ML-DFT-r2SCAN gives LiAl2SbO6 (R3) (remark: without LO-TO splitting) a highest zone-center phonon of 764 cm-1.
ML-DFT-r2SCAN predicts that the zinc tantalum oxide ZnTa2O6 (P-1) (remark: without LO-TO splitting) has a highest zone-center phonon of 903 cm-1.